Estimates, from a fitted model

For each compound: ML-estimated static dielectric constant ε_s; ML-estimated highest phonon frequency [cm⁻¹]; ML-estimated room-temperature thermal conductivity [W/(m K)]; ML-estimated bulk modulus B [GPa]
Ca0.4Ba0.6PbO3 = 25.5 627 1.8 122
Cd2AsBrO4 = 9.5 832 2.1 64
ZrSrGe3O9 = 9.9 911 2.2 103
LiPO3BH3 = 4.69 3035 2.0 25.6
TeH2I4O13 = 10.8 1596 1.2 27.7
Al4Er2Sr3O12 = 13.5 795 2.8 151
V4Sr5O15 = 10.3 919 2.0 66
Si2F2O = 6.3 1026 3.0 16.8
PTiAlO6 = 9.7 1174 5.1 100
Br4RbSc = 7.3 260 0.79 13.6
Ba2Tb0.9Gd0.1NbCe0.018O6.04 = 41.3 790 2.4 145
NiFe1.7Al0.3O4 = 14.6 709 7.4 195
Br2O5 = 8.1 895 2.2 17.1
Bi0.18Y0.82VO4 = 15.2 897 4.3 130
Rb0.75Li2.25TaB0.076O4.115 = 9.7 987 1.4 58
DyBi1.96Pr0.04BrO4 = 23.0 527 1.5 75
Sc4Al2O9 = 12.3 795 11 184
Bi4Si3S12 = 27.9 579 0.9 32.4
NbHoSr2O6 = 28.3 791 2.4 142
Sn2Nb3Cs11O17 = 11.6 765 0.67 40.3
SeF4 = 7.0 756 1.3 10.8
W2TaZr2HoO14 = 23.1 988 1.9 131
P21/c LaKP2S7 = 9.7 586 0.9 24.9
TbNaSiO4 = 9.6 965 2.5 100